Values estimated by a neural network for possibly hypothetical materials

[ML-r²SCAN+rVV10] LiC(011)/trigonal La2O3(01-11) (remark: this method failed a lab check): W_sep = 0.8 J m-2
[ML-r²SCAN+rVV10] Cu3VSe4(100)/RuSi(100) (remark: this method failed a lab check): W_sep = 1.5 J m-2
[ML-r²SCAN+rVV10] Fm-3m CaF2(111) on P-421m AgYTe2(101) (remark: this method failed a lab check): W_sep = 0.5 J m-2
[ML-r²SCAN+rVV10] Co2Si(100)/Pd(100) (remark: this method failed a lab check): W_sep = 4.6 J m-2
[ML-r²SCAN+rVV10] MgAu(100)/ZnO(10-10) (remark: this method failed a lab check): W_sep = 1.8 J m-2
[ML-r²SCAN+rVV10] cubic CdS(110)/Sr2SnS4(010), fit 2 (remark: this method failed a lab check): W_sep = 0.7 J m-2
[ML-r²SCAN+rVV10] R-3 BiI3(0001) on Fm-3m Cu(100), fit 3 (remark: this method failed a lab check): W_sep = 0.8 J m-2
[ML-r²SCAN+rVV10] F-43m InP(100) on Fm-3m BaO(100) (remark: this method failed a lab check): W_sep = 1.0 J m-2
[ML-r²SCAN+rVV10] BaO(100)/Ge2Sb2Te5(0001) (remark: this method failed a lab check): W_sep = 0.4 J m-2
[ML-r²SCAN+rVV10] KMgH3(100)/orthorhombic BaTiO3(100) (remark: this method failed a lab check): W_sep = 1.4 J m-2
[ML-r²SCAN+rVV10] CuAlS2(110)/Cs2O(0001) (remark: this method failed a lab check): W_sep = 0.3 J m-2
[ML-r²SCAN+rVV10] Al(100)/Bi2Se3(0001) (remark: this method failed a lab check): W_sep = 0.5 J m-2
[ML-r²SCAN+rVV10] NaCl(110)/bcc W(110) (remark: this method failed a lab check): W_sep = 0.8 J m-2
[ML-r²SCAN+rVV10] Ta2O5(110)/Zr3AlN(010) (remark: this method failed a lab check): W_sep = 2.9 J m-2
[ML-r²SCAN+rVV10] BaCu2O2(100)/Ag2SO4(001) (remark: this method failed a lab check): W_sep = 1.1 J m-2
[ML-r²SCAN+rVV10] Li2S(110)/LaCuOSe(101) (remark: this method failed a lab check): W_sep = 0.8 J m-2
[ML-r²SCAN+rVV10] Ba3Nb2O8(0001)/Sb2Te2Se(0001), fit 2 (remark: this method failed a lab check): W_sep = 0.3 J m-2
[ML-r²SCAN+rVV10] Fm-3m Mg2Ge(111) on Pn-3m SiC2N4(100) (remark: this method failed a lab check): W_sep = 1.0 J m-2
[ML-r²SCAN+rVV10] NdS(100)/Sr2ZnN2(001) (remark: this method failed a lab check): W_sep = 0.9 J m-2
[ML-r²SCAN+rVV10] tetragonal BaTiO3(100)/rhombohedral CaGeN2(01-12), fit 2 (remark: this method failed a lab check): W_sep = 1.7 J m-2
[ML-r²SCAN+rVV10] Ta6S(10-1)/BaSnO3(100) (remark: this method failed a lab check): W_sep = 3.6 J m-2
[ML-r²SCAN+rVV10] Cr(110)/Mg2Sn(110) (remark: this method failed a lab check): W_sep = 2.5 J m-2
[ML-r²SCAN+rVV10] NdRhO3(001)/NbTe4(100) (remark: this method failed a lab check): W_sep = 0.9 J m-2
[ML-r²SCAN+rVV10] NdOCl(001)/TiSi2(001) [Fddd] (remark: this method failed a lab check): W_sep = 0.6 J m-2